Neural-network predictions (not first-principles results)

[ML-r²SCAN] MgGaON (Pca2_1), (131) slab, from the bulk band edges: valence band maximum below the vacuum level = 5.60 eV
[ML-r2SCAN+U] Mn2ScSbO6 (P1), (100) surface, from the bulk band edges: valence band maximum below the vacuum level = 4.99 eV
[ML-r2SCAN+rVV10] HfO3 (Cmcm), (110) slab, from the bulk band edges: valence band maximum below the vacuum level = 6.34 eV
[ML-r²SCAN] SrLu2O4 (Pnma), (100) surface, from the bulk band edges: valence band maximum below the vacuum level = 3.62 eV